Predictions of a model fitted to DFT for known or invented materials (not first-principles results)

When Ba3MgCoO6 (space group C2/m) is calculated with ML-r2SCAN+U and HSE06, the static dielectric constant is 15.1. We ran ML-r²SCAN on Sr6ZnAu (space group I4/mmm) and found that its plasma frequency is 3.10 eV. We ran ML-r2SCANh on InHf3N5 (space group P21/m) and found that its estimated band gap is 2.03 eV. When the Ga0.3125In0.6875As/Al0.25In0.75As heterojunction grown on In0.25Al0.75As(001) is calculated with ML-HSE06 with spin–orbit coupling (remark: this method failed a lab check), the electron barrier from the first layer into the second is 0.29 eV. We ran ML-HSE06 on the lutetium self-interstitial in Lu3BS6 (space group Cmc21) (remark: further charges may be stable) and found that its transition level above valence band (+1/0) is 2.69 eV. We ran ML-r2SCAN+rVV10 on Cs3Sn2Br5Cl2 (space group I4/mmm) and found that its hole mass is 0.167 m_e. We ran ML-r2SCAN+rVV10 with HSE06 band edges on TiN(001)/TeO2(101) and found that its electron barrier is 1.33 eV. We ran ML-r²SCAN on the (102) surface of MgBa2ZnTe4 (space group I-42m) and found that its ionization energy is 4.77 eV. We ran ML-r2SCAN with HSE06 band edges on IrSn2/SiGe(110) (remark: this method failed a lab check) and found that its electron barrier is 0.81 eV. We ran ML-r2SCAN+rVV10 with HSE06 band edges on IrTe2/ML Bi2Se3 (remark: this method failed a lab check) and found that its electron barrier is -0.40 eV. When a selenium antisite on the indium site in AgInSe2 (space group I-42d) is calculated with ML-r2SCAN+rVV10 with HSE06 band edges (remark: further charges may be stable), the transition level above valence band (+1/0) is 0.37 eV. When monolayer MoSSe (S side down) on Au(111) is calculated with ML-r2SCAN+rVV10 with HSE06 band edges (remark: this method failed a lab check), the electron barrier is 0.44 eV. We ran ML-r2SCAN+rVV10 on BaHfNbOx glass (Ba:Hf:Nb = 63:31:6) (remark: a learned potential made the glass) and found that its formation energy is -3.32 eV/atom. When a dilute Sn solute in Ni (space group Fm-3m) is calculated with ML-r²SCAN, the heat of solution from its element is 0.05 eV. We ran ML-HSE06 on Cs2CaNb6Cl18 (space group R-3) and found that its estimated band gap is 1.65 eV. When the (001) surface of TbBi2O4Cl (space group P4/mmm) (from the bulk band edges) is calculated with ML-r²SCAN (remark: 4f levels left out), the ionization energy is 6.99 eV. When the (110) surface plane of V2MnRh9 (space group P4/mmm) is calculated with ML-r²SCAN, the work function is 4.43 eV. When a-Sc0.9Hf0.1O1.55 on an InAs substrate is calculated with ML-r2SCAN with hybrid band edges (remark: a learned potential made the glass; this method failed a lab check), the electron barrier is 3.35 eV. We ran ML-r2SCAN with HSE06 band edges on HfN on 4H-SiC(000-1) (remark: this method failed a lab check) and found that its electron barrier is 0.98 eV. When tin gallium oxide glass (Ga/(Sn+Ga) = 0.17) is calculated with ML-r2SCAN+rVV10 (remark: a learned potential made the glass), the density is 6.42 g/cm³. When NaYO2 (space group R-3m) is calculated with ML-r²SCAN (remark: without LO-TO splitting), the highest zone-center phonon frequency is 500 cm-1. We ran ML-r2SCAN+rVV10 on Sr2PaAs3 (space group Immm) and found that its shear modulus is 38.7 GPa. When Cu14ZnGe (space group Amm2) is calculated with ML-r²SCAN, the phonon-limited resistivity at 300 K is 6.4 μΩ cm. We ran ML-r²SCAN on Cs2HgTiS4 (space group Fddd) and found that its bulk modulus is 16.0 GPa.